Neural-network predictions:

crystal & symmetry & system & functional & defect formation energy [eV] \\
\hline
Al7GeTi4 & P-1, #2 & neutral point defect V_Al, aluminum chemical potential at its upper limit & ML-r²SCAN & 1.7 \\
HgO3V & Pca2_1, #29 & neutral point defect v_O, oxygen chemical potential at its upper limit & ML-r2SCAN+U & 2.6 \\
Mn3P & Cmcm & neutral P vacancy, P-rich & ML-r²SCAN & 3.0 \\
Li7Nb8O24 & R3 & neutral O vacancy, O-rich & ML-r²SCAN & -0.3 \\
ordered MgSe0.5S0.5 & P6_3mc, #186 & neutral point defect V_Mg, magnesium chemical potential at its upper limit & ML-r2SCAN+rVV10 & 6.0 \\
RhScSi2Te & I-4m2, #119 & neutral point defect V_Te, tellurium chemical potential at its upper limit & ML-r²SCAN & 2.0 \\
Ba2O8Sn3 & C2/m, #12 & neutral point defect V_O, oxygen chemical potential at its upper limit & ML-r²SCAN & 4.2 \\
Ge3Sr2 & C2/m, #12 & neutral point defect V_Sr, strontium chemical potential at its upper limit & ML-r²SCAN & 2.7 \\
Pt3WZn2 & P4/mmm, #123 & neutral point defect V_Pt, platinum chemical potential at its upper limit & ML-r²SCAN & 2.0 \\
Cu4Ga2HfLi & P4/mmm, #123 & neutral point defect V_Ga, gallium chemical potential at its upper limit & ML-r²SCAN & 2.2 \\
ordered Sc0.25Ga0.75N & P-43m, #215 & neutral point defect V_Sc, scandium chemical potential at its upper limit & ML-r²SCAN & 9.4 \\
C5Nb4 & I4/m, #87 & neutral point defect V_C, carbon chemical potential at its upper limit & ML-r²SCAN & -0.2 \\